Predictions of a model fitted to DFT for materials that may not exist (not simulated directly)

[an ML model of a dielectric-dependent hybrid+SOC] SrZr0.5Hf0.5O3/BiAl0.25Sc0.75O3 on SrTiO3(001) (remark: this method failed a lab check): electron barrier from the first layer into the second = -1.35 eV
[ML-HSE06 hybrid DFT] Cs2MoO2F4 in Cmc21, #36, (100) face, from the bulk band edges: ionization energy = 7.31 eV